Estimated by a model fitted to DFT

[ML-estimated r2SCAN+rVV10] TlCl(110) on SrO(100): work of separation = 0.61 J/m²
[ML-estimated r2SCAN+rVV10] Fe3C(010) on YPt2(111): work of separation = 3.85 J/m²
[ML-estimated r2SCAN+rVV10] Pt(111) deposited on HfSi(210) (remark: this method has passed no lab check, and failed one on pairs that react): work of separation = 4.78 J/m²
[ML-estimated r2SCAN+rVV10] Li2CeP2(0001) on rhombohedral Al2O3(0001): work of separation = 1.46 J/m²
[ML-estimated r2SCAN+rVV10] P21/c TaON(111) on Fm-3m NaCl(100): work of separation = 0.44 J/m²
[ML-estimated r2SCAN+rVV10] P63/mmc VP(10-10) on Pnma BiCuS2(001) (remark: this method failed a lab check: work of separation): work of separation = 1.05 J/m²
[ML-estimated r2SCAN+rVV10] Nb(111) on Co2FeSi(100): work of separation = 5.02 J/m²
[ML-estimated r2SCAN+rVV10] RuB2(100) on Sb(01-15): work of separation = 1.55 J/m²
[ML-estimated r2SCAN+rVV10] TaC(100) on ZrRu(110): work of separation = 3.35 J/m²
[ML-estimated r2SCAN+rVV10] MoP2(111) on YPd3(110): work of separation = 2.9 J/m²
[ML-estimated r2SCAN+rVV10] Ir(111) deposited on PbF2(111) (remark: this method failed a lab check: a work of adhesion's change between two substrates): work of separation = 0.86 J/m²
[ML-estimated r2SCAN+rVV10] Pd(001) deposited on Ca-ended CaSnO3(010) (remark: this method failed a lab check: a work of adhesion's change between two substrates): work of separation = 1.22 J/m²